Estimates for ideal, clean interfaces

estimated r2SCAN+rVV10 run on yttrium fluoride (101)/yttrium iodide (0001) stack finished: interface separation energy = 0.19 J/m^2
estimated r2SCAN+rVV10 run on calcium zirconate (100)/AgScO₂(0001) stack finished: interface separation energy = 0.94 J/m^2
estimated r2SCAN+rVV10 run on scandium monosulfide (100)/Co₂MnSi(111) stack finished: interface separation energy = 2.35 J/m^2
estimated r2SCAN+rVV10 run on platinum diselenide (0001)/A15 tungsten(111) stack finished: interface separation energy = 2.6 J/m^2
estimated r2SCAN+rVV10 run on Cc Cu2SiSe3(010) on F-43m CdTe(110) finished: interface separation energy = 0.32 J/m^2
estimated r2SCAN+rVV10 run on vanadium(110)/tin(110) stack finished: interface separation energy = 2.85 J/m^2
estimated r2SCAN+rVV10 run on titanium trialuminide (112)/Sr₃BiN(110) stack (remark: this method failed a lab check: work of separation) finished: interface separation energy = 0.86 J/m^2
estimated r2SCAN+rVV10 run on hexagonal cadmium sulfide (10-10)/chromium triiodide (0001) stack finished: interface separation energy = 0.25 J/m^2